Surrogate-model predictions

1. tetragonal CuAl₂ (110) on a rock-salt PaAs (100) substrate: ML-r2SCAN+rVV10 work per unit area to separate the interface into two free surfaces 1.85 J/m2
2. trigonal BaMg₂As₂ (0001) on a zinc-blende AlSb (111)B substrate: ML-r2SCAN+rVV10 work per unit area to separate the interface into two free surfaces 1.08 J/m2
3. orthorhombic FeSe₂ (101) on a PbFCl-type LaSF (101) substrate: ML-r2SCAN+rVV10 work per unit area to separate the interface into two free surfaces 0.97 J/m2
4. fcc Al (110) on a rhombohedral B (11-20) substrate: ML-r2SCAN+rVV10 (remark: this method failed a lab check: work of separation) work per unit area to separate the interface into two free surfaces 2.76 J/m2
5. fcc Pt (111) on a hexagonal WC (10-11) substrate: ML-r2SCAN+rVV10 work per unit area to separate the interface into two free surfaces 4.84 J/m2
6. antiperovskite Ti₃AlN (110) on a hexagonal TiB₂ (10-11) substrate: ML-r2SCAN+rVV10 work per unit area to separate the interface into two free surfaces 4.55 J/m2
7. bcc Ta (110) on an orthorhombic P₂O₅ (100) substrate: ML-r2SCAN+rVV10 (remark: this method failed a lab check: work of separation) work per unit area to separate the interface into two free surfaces 0.69 J/m2
8. Fm-3m Cu(110) on Imma Zn2SnO4(010) [spinel (110)]: ML-r2SCAN+rVV10 (remark: this method failed a lab check: work of separation) work per unit area to separate the interface into two free surfaces 2.22 J/m2
9. Cmc21 K2Se3(010) on P4/nmm SmSF(001): ML-r2SCAN+rVV10 work per unit area to separate the interface into two free surfaces 0.5 J/m2
10. rutile RuO₂ (100) on a hexagonal CdSe (11-20) substrate: ML-r2SCAN+rVV10 (remark: this method failed a lab check: work of separation) work per unit area to separate the interface into two free surfaces 0.53 J/m2
11. Im-3m Nb(110) on P-3m1 Zr5Te6(10-10): ML-r2SCAN+rVV10 work per unit area to separate the interface into two free surfaces 2.56 J/m2
12. Au (001) coating on ZrSi (111) (FeB type): ML-r2SCAN+rVV10 (remark: this method has passed no lab check, and failed one on pairs that react) reversible work per unit area to separate the interface into two free surfaces 2.82 J/m2
13. orthorhombic Pt₂Ge₃ (201) on a cubic LaH₂ (110) substrate: ML-r2SCAN+rVV10 work per unit area to separate the interface into two free surfaces 1.93 J/m2
14. tetragonal TiAl (101) on a tetragonal W₅Si₃ (100) substrate: ML-r2SCAN+rVV10 work per unit area to separate the interface into two free surfaces 2.95 J/m2
15. tetragonal Ti₅Se₄ (110) on a fcc Au (100) substrate: ML-r2SCAN+rVV10 work per unit area to separate the interface into two free surfaces 1.45 J/m2
16. tetragonal CoSn₂ (110) on a rock-salt HoS (100) substrate: ML-r2SCAN+rVV10 work per unit area to separate the interface into two free surfaces 1.37 J/m2
17. Cu3Au-type PaIr₃ (100) on a cubic GeTe (110) substrate: ML-r2SCAN+rVV10 (remark: this method failed a lab check: work of separation) work per unit area to separate the interface into two free surfaces 3.17 J/m2
18. tetragonal Ti₄O₅ (001) on a chalcopyrite AgAlTe₂ (101) substrate: ML-r2SCAN+rVV10 (remark: this method failed a lab check: work of separation) work per unit area to separate the interface into two free surfaces 0.87 J/m2
19. rutile RuO₂ (110) on a cubic TmAu (110) substrate: ML-r2SCAN+rVV10 work per unit area to separate the interface into two free surfaces 3.8 J/m2
20. γ′-Cu₃Al (100) on a tetragonal MoSi₂ (110) substrate: ML-r2SCAN+rVV10 work per unit area to separate the interface into two free surfaces 3.48 J/m2
21. Fm-3m TiC(100) on Pnma Cs2S(001): ML-r2SCAN+rVV10 (remark: this method failed a lab check: work of separation) work per unit area to separate the interface into two free surfaces 0.42 J/m2
22. γ-Sr₂GeSe₄ (100) on an orthorhombic Ag₂O₃ (010) substrate: ML-r2SCAN+rVV10 work per unit area to separate the interface into two free surfaces 1.69 J/m2
23. Im-3m V(110) on R-3m Sr2NI(11-20): ML-r2SCAN+rVV10 (remark: this method failed a lab check: work of separation) work per unit area to separate the interface into two free surfaces 1.55 J/m2
24. orthorhombic ScGe₂ (001) on a cubic Ir (100) substrate: ML-r2SCAN+rVV10 work per unit area to separate the interface into two free surfaces 4.81 J/m2